Estimates for ideal, clean interfaces

cubic V3Ge(100) deposited on cubic TbTe(100) by surrogate r2SCAN+rVV10 → ideal work of separation 1.72 J/m²
P63/mmc Ti3SiC2(0001) on Fm-3m TaN(100) by surrogate r2SCAN+rVV10 → ideal work of separation 3.56 J/m²
cubic ThN(100) deposited on rhombohedral KBrO3(11-20) by surrogate r2SCAN+rVV10 (remark: this method failed a lab check: work of separation) → ideal work of separation 6.47 J/m²
Ca(111) on Al2O3(0001) (corundum structure) by surrogate r2SCAN+rVV10 (remark: this method failed a lab check: a work of adhesion's change between two substrates) → ideal work of separation 1.65 J/m²
cubic SrHg(111) deposited on cubic ScPt(110) by surrogate r2SCAN+rVV10 → ideal work of separation 1.71 J/m²
cubic Cu(110) deposited on cubic ErNiSb(110) by surrogate r2SCAN+rVV10 (remark: this method failed a lab check: work of separation) → ideal work of separation 2.66 J/m²
cubic TiC(100) deposited on orthorhombic CuSe2(010) by surrogate r2SCAN+rVV10 → ideal work of separation 0.79 J/m²
hexagonal Zr5Ge3(10-10) deposited on cubic Co2FeSi(110) by surrogate r2SCAN+rVV10 → ideal work of separation 3.9 J/m²
tetragonal Sn(100) deposited on cubic ThRh3(110) by surrogate r2SCAN+rVV10 → ideal work of separation 3.73 J/m²
hexagonal YSi2(11-20) deposited on hexagonal TaSi2(0001) by surrogate r2SCAN+rVV10 → ideal work of separation 2.66 J/m²
Fm-3m La(100) on R32 Ni3S2(10-11) by surrogate r2SCAN+rVV10 → ideal work of separation 2.9 J/m²
cubic TbMg(110) deposited on cubic NaCl(100) by surrogate r2SCAN+rVV10 (remark: this method failed a lab check: work of separation) → ideal work of separation 0.34 J/m²